Neither calculated nor measured, every value below is a machine-learned model's estimate of what the named method would find. Some random noise has been added.

At the ML-estimated HSE06 hybrid DFT level, the binding energy (positive if they attract) (between neutral defects) for V_Sr–Nb_i in antiferrodistortive strontium titanium oxide is 7.5 eV.
Checked the ML-estimated r2SCAN meta-GGA interface segregation energy for Cr3Si on Si (110) with an interstitial Fe atom at the interface (remark: an idealized interface) and got about -2.4 eV.
For the V_Si–Ag_i center in 3C-SiC (F-43m), the association energy (neutral defects, positive means attraction) at the ML-estimated HSE06 hybrid DFT level of theory is 8.7 eV.
The ML-estimated r2SCAN meta-GGA value of the work of separation (relaxed separated slabs minus the joined interface, per unit area, with the impurity on its preferred side) for Pb (111)/MgO (110) (rock salt type) with a sheet density of 1.3e15 F atoms per cm² between film and substrate (remark: not checked against measurements) is 2.36 J/m2.
We consider the Rh/Si (111) heterointerface hosting a substitutional Te atom (remark: an idealized interface), for which the ML-estimated r2SCAN meta-GGA segregation energy (best interface site versus semiconductor bulk, negative values favour pile-up) is -1.5 eV.
Note that the ML-estimated HSE06 hybrid DFT binding energy (positive if they attract) (between neutral defects) for the Cr–Re complex (Cr_Cu–Re_Cu) in cuprite dicopper oxide is 3.2 eV.
Turning to Ni (001) on Pd-terminated PdCoO2 (0001) (delafossite type) with O at 2.1 atoms per nm² between them (remark: not checked against measurements), the ML-estimated r2SCAN meta-GGA relaxed work of separation amounts to about 3.5 J/m2.
Evaluating the best-site segregation energy (interface minus semiconductor interior) for one S atom in place of a host Si atom at the interface of ScGa3 on Si (110) (remark: an idealized interface) with ML-estimated r2SCAN meta-GGA gives -2.44 eV.
Here the binding energy (neutral defects, isolated defects minus complex) for a defect pair of the sulfur interstitial and germanium-site bismuth (Sᵢ–Bi_{Ge}) in zinc-blende SiGe (F4̄3m, ordered alloy) is given by ML-estimated HSE06 hybrid DFT as about 0.8 eV.
Note on the Zn adatom as a nearest neighbour of substitutional F on the Mo site in single-layer MoTe2 (remark: all defects neutral): binding energy with ML-estimated HSE06 hybrid DFT is 2.96 eV.
As for the Fe (110)/MoB (112) (α-MoB type) boundary decorated with 7.8 C atoms per square nanometre (remark: not checked against measurements), the relaxed work of adhesion with ML-estimated r2SCAN meta-GGA comes out at 3.6 J/m2.
ML-estimated HSE06 hybrid DFT binding energy E_b (positive = bound) for neutral defects for a missing N atom next to a Se dopant on a N site (VN–SeN) in h-boron nitride (P6₃/mmc, hexagonal): 3.4 eV.
What does ML-estimated r2SCAN meta-GGA give for the segregation energy of Bi substituting for Ge at an interface site in the Rh (fcc)/Ge (100) stack (remark: an idealized interface)? -1.1 eV.
Next is B on a host lattice site sitting between the Al (fcc) film and the Ge (111) surface (remark: an idealized interface), where ML-estimated r2SCAN meta-GGA puts the segregation energy (energy change on moving the dopant from inside the semiconductor to its most stable interface site) at -0.64 eV.
With ML-estimated r2SCAN meta-GGA, the segregation energy (dopant energy at the best interface site minus that inside the semiconductor) for N at an interstitial site at the interface of a-Al0.6Nd0.4O1.5 on Si (100) (remark: an idealized interface; a learned potential made the glass) is about -1.72 eV.
